At the ML model of the study of a defect (r²SCAN, against HSE06's band edges) level, the point defect H(i) in tetragonal RbAl7O2N6 (I-4m2) (remark: further charges may be stable) shows an E_form (mid-gap Fermi level, growth conditions favoring the defect) of 1.25 eV.